TaMnPd6 (P4/mmm) | ML-r²SCAN | absorption of a small sphere in water (400 to 700 nm): 8.68 μm²/μm³
Au3Ga2MnV2 (Pn-3m) | ML-r²SCAN | reflectance (550 nm): 49.5 %
AsF12MgTa (P2_1/m) | ML-HSE | reflectance below the gap: 0.0309
RuAsGa (P-62m), neutral Ga vacancy | ML-r²SCAN | change of the net moment by a vacancy: -0.002 μB
CoO6TaW (P4_2nm) | ML-r²SCAN+U | highest phonon frequency: 890 cm-1
La8O21Sr5Zn4 (I4/m) | ML-r²SCAN shifted to the HSE06 gap | onset of direct absorption at 1 per μm: 5.07 eV
Ge4LaNb2SiY (Pm) | ML-r²SCAN | states at Fermi level: 0.325 per eV per atom
Fe6CuGe (P4/mmm) | ML-r²SCAN | elastic constant (C66): 80.9 GPa
Ca2La4O14Pu2SZr2 (P-1) | ML-r²SCAN | refractive index: 2.25
Al3Sb2VZnZr2 (Amm2) | ML-r²SCAN | reflectance (633 nm): 52.7 %
Cs5F13Zr2 (C2/m) | ML-r²SCAN shifted to the HSE06 gap | birefringence at 589 nm: 0.0087
Cu4Ga3Sc2Zn (P-4m2) | ML-r²SCAN | density: 6.67 g/cm³